Calculated results with some random noise added

{"compound": "α-quartz silicon dioxide", "space_group": "P3221, trigonal", "system": "copper–sulfur complex (Cu_{i}–S_{O})", "method": "approximate HSE06 hybrid DFT", "remark": "the host may rearrange around S_O–Cu_i(-1)", "trap level Et − Ev (+/−) [eV]": 6.25}
{"compound": "cuprite dicopper oxide", "system": "nickel diffusing interstitially, 1+ charge state, unpaired electrons: 1", "method": "approximate HSE06 hybrid DFT", "E_mig for 3D diffusion [eV]": 0.55}